# Predictions of a model fitted to DFT for known or invented materials

When substitutional nitrogen on the oxygen site in trigonal Sr3Ga3SbSi2O14 (P321, no. 150) (in the growth environment that most promotes this defect) is calculated with ML-r²SCAN with HSE06 band edges (remark: further charges may be stable), the defect formation enthalpy with the Fermi energy at midgap is 3.10 eV.

When O on S's site in HgS (P3221) is calculated with an ML model of the study of a defect (r²SCAN+rVV10, against HSE06's band edges) (remark: further charges may be stable), the mid-gap defect formation energy in the most favourable chemical-potential limit is 0.85 eV.

When substitutional cesium on the radium site in tetragonal RaCu2S2 (I4/mmm, no. 139) (in the growth environment that most promotes this defect) is calculated with ML-r²SCAN with HSE06 band edges (remark: further charges may be stable), the defect formation enthalpy with the Fermi energy at midgap is -0.14 eV.

When a niobium interstitial in orthorhombic Nb2Pd3S8 (Pbam, no. 55) (in the growth environment that most promotes this defect) is calculated with ML-r²SCAN with HSE06 band edges (remark: further charges may be stable), the defect formation enthalpy with the Fermi energy at midgap is 2.23 eV.